# Approximate values from a learned model (not simulated directly)

With ML-DFT (r2SCAN), we obtain for SiO2/HfO2 (amorphous, oxide dipole layer with La/Zr = 50/50, La + Zr dose: 3.6×10¹⁴ atoms/cm²) (remark: a learned potential made the glass; this method failed a lab check; the HfO2 is largely crystalline) a threshold shift of -0.40 V.
With ML-DFT (r2SCAN), we obtain for SiO2/HfO2 (amorphous, oxide dipole layer with Ag/Ca = 50/50) (remark: a learned potential made the glass; this method failed a lab check; the HfO2 is largely crystalline) a threshold shift of -1.03 V.
With ML-DFT (r2SCAN), we obtain for SiO2/HfO2 (amorphous, oxide dipole layer with Ga/Yb = 50/50, Ga + Yb dose: 10.9×10¹⁴ atoms/cm²) (remark: a learned potential made the glass; this method failed a lab check; the HfO2 is largely crystalline) a threshold shift of -0.07 V.
With ML-DFT (r2SCAN), we obtain for amorphous SiO2/HfO2 with an oxide layer of Ac, at 10.9×10¹⁴ cations/cm² (remark: a learned potential made the glass; this method failed a lab check; the HfO2 is largely crystalline) a threshold shift of -0.60 V.
Calculations on SiO2/HfO2 (amorphous, oxide dipole layer with Ga/Ce = 50/50) with ML-DFT (r2SCAN) (remark: a learned potential made the glass; this method failed a lab check; the HfO2 is largely crystalline) yield a threshold shift of -0.28 V.
With ML-DFT (r2SCAN), we obtain for an amorphous SiO2/HfO2 stack with a layer of strontium oxide at a cation areal density of 3.6×10¹⁴ cm⁻² (remark: a learned potential made the glass; this method failed a lab check; the HfO2 is largely crystalline) a threshold shift of -1.15 V.
With ML-DFT (r2SCAN), we obtain for an amorphous SiO2/HfO2 stack with a layer of phosphorus oxide at a cation areal density of 10.9×10¹⁴ cm⁻² (remark: a learned potential made the glass; this method failed a lab check; the HfO2 is largely crystalline) a threshold shift of -0.48 V.
With ML-DFT (r2SCAN), we obtain for the amorphous SiO2/HfO2 interface modified by a layer of aluminum oxide (remark: a learned potential made the glass; this method failed a lab check; the HfO2 is largely crystalline) a threshold shift of 0.20 V.
With ML-DFT (r2SCAN), we obtain for SiO2/HfO2 (amorphous, oxide dipole layer with Nb/Ac = 75/25) (remark: a learned potential made the glass; this method failed a lab check; the HfO2 is largely crystalline) a threshold shift of -0.29 V.
Calculations on amorphous SiO2/HfO2 with an oxide layer of 75% In and 25% Nb with ML-DFT (r2SCAN) (remark: a learned potential made the glass; this method failed a lab check; the HfO2 is largely crystalline) yield a threshold shift of -0.12 V.
Calculations on amorphous SiO2/HfO2 with an oxide layer of 75% Pm and 25% Po with ML-DFT (r2SCAN) (remark: a learned potential made the glass; this method failed a lab check; the HfO2 is largely crystalline) yield a threshold shift of -0.76 V.
With ML-DFT (r2SCAN), we obtain for SiO2/HfO2 (amorphous, oxide dipole layer with Ag/Y = 75/25) (remark: a learned potential made the glass; this method failed a lab check; the HfO2 is largely crystalline) a threshold shift of -0.89 V.
Calculations on amorphous SiO2/HfO2 with an oxide layer of 75% Ga and 25% Sn with ML-DFT (r2SCAN) (remark: a learned potential made the glass; this method failed a lab check; the HfO2 is largely crystalline) yield a threshold shift of 0.08 V.
Calculations on SiO2/HfO2 (amorphous, oxide dipole layer with Dy/Zr = 50/50, Dy + Zr dose: 10.9×10¹⁴ atoms/cm²) with ML-DFT (r2SCAN) (remark: a learned potential made the glass; this method failed a lab check; the HfO2 is largely crystalline) yield a threshold shift of -0.23 V.
With ML-DFT (r2SCAN), we obtain for SiO2/HfO2 (amorphous, oxide dipole layer with Mo/Gd = 75/25) (remark: a learned potential made the glass; this method failed a lab check; the HfO2 is largely crystalline) a threshold shift of -0.27 V.
Calculations on SiO2/HfO2 (amorphous, oxide dipole layer with In/Ga = 50/50) with ML-DFT (r2SCAN) (remark: a learned potential made the glass; this method failed a lab check; the HfO2 is largely crystalline) yield a threshold shift of -0.04 V.
With ML-DFT (r2SCAN), we obtain for SiO2/HfO2 (amorphous, oxide dipole layer with Cs/Zr = 50/50) (remark: a learned potential made the glass; this method failed a lab check; the HfO2 is largely crystalline) a threshold shift of -1.14 V.
Calculations on SiO2/HfO2 (amorphous, oxide dipole layer with Bi/Lu = 75/25) with ML-DFT (r2SCAN) (remark: a learned potential made the glass; this method failed a lab check; the HfO2 is largely crystalline) yield a threshold shift of -0.62 V.
Calculations on SiO2/HfO2 (amorphous, oxide dipole layer with Gd/Ti = 50/50) with ML-DFT (r2SCAN) (remark: a learned potential made the glass; this method failed a lab check; the HfO2 is largely crystalline) yield a threshold shift of -0.22 V.
Calculations on amorphous SiO2/HfO2 with an oxide layer of 75% Nb and 25% Sc with ML-DFT (r2SCAN) (remark: a learned potential made the glass; this method failed a lab check; the HfO2 is largely crystalline) yield a threshold shift of -0.14 V.
With ML-DFT (r2SCAN), we obtain for SiO2/HfO2 (amorphous, oxide dipole layer with Po/Ra = 75/25) (remark: a learned potential made the glass; this method failed a lab check; the HfO2 is largely crystalline) a threshold shift of -1.10 V.
With ML-DFT (r2SCAN), we obtain for SiO2/HfO2 (amorphous, oxide dipole layer with Ag/Tl = 75/25) (remark: a learned potential made the glass; this method failed a lab check; the HfO2 is largely crystalline) a threshold shift of -0.97 V.
With ML-DFT (r2SCAN), we obtain for SiO2/HfO2 (amorphous, oxide dipole layer with Li/Y = 75/25) (remark: a learned potential made the glass; this method failed a lab check; the HfO2 is largely crystalline) a threshold shift of -0.76 V.
With ML-DFT (r2SCAN), we obtain for amorphous SiO2/HfO2 with an oxide layer of 75% Be and 25% Tb (remark: a learned potential made the glass; this method failed a lab check; the HfO2 is largely crystalline) a threshold shift of -0.09 V.
With ML-DFT (r2SCAN), we obtain for SiO2/HfO2 (amorphous, oxide dipole layer with Hg/Ga = 50/50) (remark: a learned potential made the glass; this method failed a lab check; the HfO2 is largely crystalline) a threshold shift of -0.47 V.
With ML-DFT (r2SCAN), we obtain for SiO2/HfO2 (amorphous, oxide dipole layer with Pm/Sn = 75/25) (remark: a learned potential made the glass; this method failed a lab check; the HfO2 is largely crystalline) a threshold shift of -0.44 V.
With ML-DFT (r2SCAN), we obtain for SiO2/HfO2 (amorphous, oxide dipole layer with Be/Sr = 75/25) (remark: a learned potential made the glass; this method failed a lab check; the HfO2 is largely crystalline) a threshold shift of -0.31 V.
With ML-DFT (r2SCAN), we obtain for SiO2/HfO2 (amorphous, oxide dipole layer with La/Ga = 50/50) (remark: a learned potential made the glass; this method failed a lab check; the HfO2 is largely crystalline) a threshold shift of -0.36 V.
Calculations on an amorphous SiO2/HfO2 stack with a layer of germanium oxide at a cation areal density of 10.9×10¹⁴ cm⁻² with ML-DFT (r2SCAN) (remark: a learned potential made the glass; this method failed a lab check; the HfO2 is largely crystalline) yield a threshold shift of -0.06 V.
With ML-DFT (r2SCAN), we obtain for SiO2/HfO2 (amorphous, oxide dipole layer with Ca/V = 50/50, Ca + V dose: 3.6×10¹⁴ atoms/cm²) (remark: a learned potential made the glass; this method failed a lab check; the HfO2 is largely crystalline) a threshold shift of -0.46 V.
Calculations on SiO2/HfO2 (amorphous, oxide dipole layer with Ca/Ti = 75/25) with ML-DFT (r2SCAN) (remark: a learned potential made the glass; this method failed a lab check; the HfO2 is largely crystalline) yield a threshold shift of -0.66 V.
Calculations on SiO2/HfO2 (amorphous, oxide dipole layer with Ag/Ga = 75/25) with ML-DFT (r2SCAN) (remark: a learned potential made the glass; this method failed a lab check; the HfO2 is largely crystalline) yield a threshold shift of -0.80 V.